ML estimates for real and hypothetical materials (not first-principles results):

[ML-DFT-r2SCAN] HfZrZn2In (Amm2): hyperbolic spectral bandwidth Δ(ħω) = 0.000 eV